{"compound": "molybdenum", "space_group": "Im-3m", "system": "dilute-limit Nb incorporation", "method": "ML-r²SCAN", "enthalpy of solution from the pure element [eV]": -0.5}
{"compound": "Hf", "space_group": "P63/mmc", "system": "dilute Cr solute", "method": "ML-r²SCAN", "enthalpy of solution from the pure element [eV]": 0.8}
{"compound": "α-tungsten", "system": "dilute-limit Bi incorporation", "method": "ML-r²SCAN", "enthalpy of solution from the pure element [eV]": 4.0}
{"compound": "fcc aluminum", "system": "dilute-limit W incorporation", "method": "ML-r²SCAN", "enthalpy of solution from the pure element [eV]": -0.1}